Values estimated by a neural network

[ML-DFT (r2SCAN)] La2TiPd4Ga3 (P-4m2): transverse sound velocity = 1.59 km/s
[ML-DFT (r2SCAN)] Nb₂Pd₃CuSn₄ (#115): elastic constant C66 = 50.3 GPa